Learned estimates of DFT results for possibly hypothetical materials (not calculations).

GdB2 on GaP(001)
functional: ML-r²SCAN
interface energy: 0.0 J/m²

AlP(110) with a Ti$_{2}$AlC overlayer
functional: ML-r²SCAN
interface energy: 0.2 J/m²